{"formula": "rhombohedral KNaSn2Cl6", "sg": "R3", "xc": "ML-r2SCAN+rVV10", "electron band mass [mₑ]": 1.38}
{"formula": "cubic Zn2NbIn", "sg": "Fm-3m", "xc": "ML-DFT-r2SCAN", "predicted VBM–CBM gap [eV]": 0.00}